Surrogate-model predictions

Formula  Symmetry  Case  Functional  Remark  Result
m-HfO$_2$  -  Sc substitutional on Hf next to an Ag substitutional on Hf ($\mathrm{Sc_{Hf}}$–$\mathrm{Ag_{Hf}}$)  ML-HSE06  shallow levels aren't counted  (3−/4−) transition level below the conduction band 3.35 eV
α-quartz GeO$_2$  P3$_1$21  Ge vacancy next to an O-on-Ge antisite defect ($\mathrm{V_{Ge}}$–$\mathrm{O_{Ge}}$)  ML-HSE06  -  pairing energy for neutral pair from neutral constituents (energy cost of separating the pair) 1.63 eV
4H-SiC  P6$_3$mc  Co substitutional on Si next to an Al substitutional on Si ($\mathrm{Co_{Si}}$–$\mathrm{Al_{Si}}$)  ML-estimated HSE06  shallow levels aren't counted  (2−/3−) triple acceptor level above the valence band 2.4 eV
β-Ga$_2$O$_3$  -  As substitutional on O next to an Al substitutional on Ga ($\mathrm{As_{O}}$–$\mathrm{Al_{Ga}}$)  estimated HSE06  -  pairing energy for $\mathrm{Al_{Ga}}^{0}$ + $\mathrm{As_{O}}^{5+}$ + h⁺ -> ($\mathrm{Al_{Ga}}$-$\mathrm{As_{O}}$)$^{6+}$ (energy cost of separating the pair) 0.12 eV